Estimates, from a fitted model

ML-estimated band gap [eV]:
AsCeTe (P4/nmm, no. 129): 0.52
Tb0.7Gd0.3Cd4B3O10: 3.77
AsHgRbS3: 2.32
Tl2In0.8Sb0.2GaTe4: 0.82
BiGaIn2Se6: 1.45
BiDyO8P2: 4.40
Sn1.84Si0.16Se3S: 1.38
Si1.6Ge0.4SeS3: 2.95
CuGa0.57In0.43Te2 (I-42d, no. 122): 1.14
NaO4Tb: 3.80
Br2CdCl2Rb2: 4.31
Br6ErNa3: 5.15
Mg1.3Ti0.7N2: 2.26
KSe2: 1.62
Te0.55PbSe0.35S0.08O0.02: 0.33
RbNdCdS3 (Cmcm): 3.05
BaAg2SiSe4: 1.79
Au2Ge2O9Pb2: 2.41
BeAl1.99Cr0.01O4: 8.06
Ba2S6SmTa: 1.59
Rb2Sn0.2Pt0.8Br3Cl3: 1.91
NaBi0.9La0.1F6: 3.91
BiHI3NaO10: 3.33
BiCl6Cs2Li (Fm-3m, no. 225): 3.49
Nd2MnGa0.99Al0.01O6: 1.62
SrTi0.37Zr0.63O3: 3.61
AgGaSi0.3Ge1.7S2Se4: 2.38
Ba0.04Ca0.96RuO3: 0.51
CuFSe3: 1.44
AgGa0.67In0.33Se2: 1.59
Bi2MoO7Zn: 2.90
Zn0.92Hg0.08S: 3.00